Rough figures, taken from calculations and perturbed at random.

System: Be in place of Ge or Si at the interface of Si on Si0.75Ge0.25(001) (1.66×10¹⁴ per cm²) (remark: the alloy is an ordered stand-in); functional: approximate DFT-HSE06; dopant energy at the interface relative to that in bulk Si₀.₇₅Ge₀.₂₅: 0.04 eV.
Approximate DFT-r2SCAN | F_i at the Ge/Si(001) heterointerface (0.84×10¹⁴ per cm²) | energy of segregation from the germanium interior to the interface | 0.0 eV
The dopant energy at the interface relative to that in bulk Al₀.₂₅Ga₀.₇₅N obtained with approximate DFT-r2SCAN for the Be-on-Al or Be-on-Ga substitutional defect at the interface of Al₀.₂₅Ga₀.₇₅N on (0001) GaN (0.95×10¹⁴ per cm²) is -0.06 eV.
Going by approximate DFT-HSE06, the dopant energy at the interface relative to that in bulk In₀.₅Ga₀.₅As for the In₀.₅Ga₀.₅As/InP(001) heterojunction with an interfacial F interstitial (1.43×10¹⁴ per cm²) should be -0.20 eV.
For indium occupying germanium or silicon sites at the interface of silicon grown on (001)-oriented Si₀.₇₅Ge₀.₂₅ (1.66×10¹⁴ per cm²) (remark: the alloy is an ordered stand-in), approximate DFT-r2SCAN gives the dopant energy at the interface relative to that in bulk Si₀.₇₅Ge₀.₂₅ as 0.01 eV.
With exchange and correlation described by approximate DFT-r2SCAN, the dopant energy at the interface relative to that in bulk Si₀.₂₅Ge₀.₇₅ for Sn_Ge or Sn_Si at the Ge/Si₀.₂₅Ge₀.₇₅(001) heterointerface (1.59×10¹⁴ per cm²) (remark: the alloy is an ordered stand-in) is about 0.0 eV.
For the AlN/GaN(0001) heterojunction with an interfacial F interstitial (2.85×10¹⁴ per cm²), the approximate DFT-HSE06 dopant energy at the interface relative to that in bulk AlN is about 0.32 eV.
The approximate DFT-HSE06 dopant energy at the interface relative to that in bulk Si₀.₅Ge₀.₅ for Si₀.₅Ge₀.₅ on Ge(001) with a substitutional Zn impurity (Ge or Si site) at the interface (1.55×10¹⁴ per cm²) (remark: the alloy is an ordered stand-in) is -0.42 eV.
The predicted energy of segregation from the silicon interior to the interface for gallium occupying Ge or Si lattice sites at the interface of Si₀.₅Ge₀.₅ on (111)-oriented silicon (0.65×10¹⁴ per cm²) (remark: the alloy is an ordered stand-in), using approximate DFT-r2SCAN, is about -0.2 eV.
At the approximate DFT-HSE06 level, the energy of segregation from the silicon interior to the interface for magnesium occupying Ge or Si lattice sites at the interface of Si₀.₇₅Ge₀.₂₅ on (110)-oriented silicon (1.19×10¹⁴ per cm²) (remark: another sort of site lies lower; the alloy is an ordered stand-in) is -0.25 eV.
The dopant energy at the interface relative to that in bulk Si₀.₇₅Ge₀.₂₅ obtained with approximate DFT-HSE06 for Al in place of Ge or Si at the interface of Si0.75Ge0.25 on Si(001) (1.69×10¹⁴ per cm²) (remark: the alloy is an ordered stand-in) is 0.08 eV.
